{"formula": "SmCrS₃", "sg": "Pnma", "xc": "ML-r²SCAN and PBEsol+U", "ε_inf": 12}
{"formula": "TaSbO₅", "sg": "Cc", "xc": "ML-DFT-r2SCAN", "optical dielectric constant calculated with r2SCAN": 4.4}
{"formula": "Y₂WO₆", "sg": "P4₂/mnm", "xc": "ML-r²SCANh", "ε_inf": 4.3}
{"formula": "RbKSeO3", "sg": "R3", "xc": "ML-PBEsol+U", "ε_inf": 2.6}
{"formula": "Gd₄N₂SeS₂", "sg": "C2/m", "xc": "ML-DFT-HSE06", "ε_inf": 6.1}
{"formula": "TlAgRe₂O₈", "sg": "C2/m", "xc": "ML-DFT-r2SCAN", "ε_inf": 3.6}
{"formula": "MoF₅", "sg": "Pbcm", "xc": "ML-r²SCAN+U+rVV10 and HSE06", "ε_inf": 2.4}
{"formula": "SrWN3", "sg": "C2/m", "xc": "ML-DFT-r2SCAN", "optical dielectric constant calculated with r2SCAN": 7.3}
{"formula": "Ga2Te2Se", "sg": "I41md", "xc": "ML-r²SCAN and r²SCAN+rVV10", "ε_inf": 6.7}
{"formula": "Pb₈MnFe₂F₂₄", "sg": "P2₁/c", "xc": "ML-r²SCAN+U+rVV10 and HSE06", "ε_inf": 3.0}
{"formula": "LuScTe₃", "sg": "P6₃cm", "xc": "ML-DFT-r2SCAN", "optical dielectric constant calculated with r2SCAN": 10}
{"formula": "HfTa₃ZnGa₂N₉", "sg": "P1", "xc": "ML-DFT-HSE06", "ε_inf": 6.5}
{"formula": "In₂LuCrO₆", "sg": "R3", "xc": "ML-DFT-HSE06", "ε_inf": 4.3}
{"formula": "Cs2K4Hg9F24", "sg": "R32", "xc": "ML-DFT-HSE06", "ε_inf": 2.5}
{"formula": "K₅Li₃Ba₄Mg₄H₂₄", "sg": "R3m", "xc": "ML-DFT-r2SCAN", "optical dielectric constant calculated with r2SCAN": 3.6}
{"formula": "Cs₃Ta₂AsO₉", "sg": "Cm", "xc": "ML-DFT-r2SCAN", "optical dielectric constant calculated with r2SCAN": 3.5}